Surrogate-model predictions

* ε-Cu₁₅Si₄(110) on a cubic RbAu(110) substrate: ML-r²SCAN+rVV10 (remark: this method failed a lab check: work of separation) work per unit area to separate the interface into two free surfaces 1.3 J/m²
* cubic RbCl(100) on a GaSe(0001) (P6₃/mmc) substrate: ML-r²SCAN+rVV10 work per unit area to separate the interface into two free surfaces 0.21 J/m²
* chalcopyrite AgGaTe₂(110) on a tetragonal Ba₂PbO₄(110) substrate: ML-r²SCAN+rVV10 work per unit area to separate the interface into two free surfaces 0.82 J/m²
* hexagonal ZrB₂(101̄1) on a cubic RhSi(111) substrate: ML-r²SCAN+rVV10 work per unit area to separate the interface into two free surfaces 3.47 J/m²
* cubic HoTe(100) on a cubic V₃Sn(100) substrate: ML-r²SCAN+rVV10 work per unit area to separate the interface into two free surfaces 1.79 J/m²
* cubic GaAs(100) on a tetragonal PbClF(001) substrate: ML-r²SCAN+rVV10 work per unit area to separate the interface into two free surfaces 0.5 J/m²
* P-6m2 MoP(10-10) on Pm-3m YbIn(111): ML-r²SCAN+rVV10 work per unit area to separate the interface into two free surfaces 2.31 J/m²
* R-3m RbTmO2(0001) on R-3m NaLuS2(0001): ML-r²SCAN+rVV10 work per unit area to separate the interface into two free surfaces 1.2 J/m²
* orthorhombic Cr₃C₂(001) on a monoclinic La₂Si₂O₇(011) substrate: ML-r²SCAN+rVV10 (remark: this method failed a lab check: work of separation) work per unit area to separate the interface into two free surfaces 1.12 J/m²
* Al(001) on top of CdF₂(111) (fluorite structure): ML-r²SCAN+rVV10 (remark: this method failed a lab check: a work of adhesion's change between two substrates) reversible work per unit area to separate the interface into two free surfaces 1.03 J/m²
* cubic HfN(100) on an orthorhombic Fe₃Al₂Si₄(021) substrate: ML-r²SCAN+rVV10 work per unit area to separate the interface into two free surfaces 2.61 J/m²
* inverse perovskite Ti₃AlN(100) on a monoclinic AlNbO₄(001) substrate: ML-r²SCAN+rVV10 (remark: this method failed a lab check: work of separation) work per unit area to separate the interface into two free surfaces 1.44 J/m²
* hexagonal WC(101̄0) on a cubic CaS(100) substrate: ML-r²SCAN+rVV10 (remark: this method failed a lab check: work of separation) work per unit area to separate the interface into two free surfaces 0.65 J/m²
* orthorhombic LaRh(010) on a trigonal La₂O₃(0001) substrate: ML-r²SCAN+rVV10 (remark: this method failed a lab check: work of separation) work per unit area to separate the interface into two free surfaces 0.81 J/m²
* Pnma YScO3(100) on F-43m ZnSe(110): ML-r²SCAN+rVV10 work per unit area to separate the interface into two free surfaces 1.18 J/m²
* tetragonal CuAl₂(110) on a wurtzite CuI(101̄0) substrate: ML-r²SCAN+rVV10 (remark: this method failed a lab check: work of separation) work per unit area to separate the interface into two free surfaces 0.91 J/m²